Cs3 F9 Lu2 (R-3c, rhombohedral) / ML-DFT (r2SCAN) / net moment 0.000 μB per atom
As2 Ca1 Cu3 Ga2 O12 (Pn-3, cubic) / ML-DFT (r2SCAN) / net moment 0.002 μB per atom